Estimates, from a fitted model

Columns: ML-estimated volume per atom V₀ [Å³]; ML-estimated enthalpy of formation [eV/atom]
Mn1 O6 Pa1 Ta1 = 12.53 -3.12
Mg3PuH3O3F3 = 10.13 -2.76
Pa0.9Sb0.1I4 = 42.6 -1.05
Np1 Pt2 = 18.71 -0.88
Cs9 In1 O9 U2 = 26.1 -2.23
tetragonal Ni1 O6 Pa2 (P42/mnm) = 13.10 -3.24
U3N2 (Pnma) = 16.32 -1.05
Br4 C10 O2 S4 U1 = 22.0 -0.23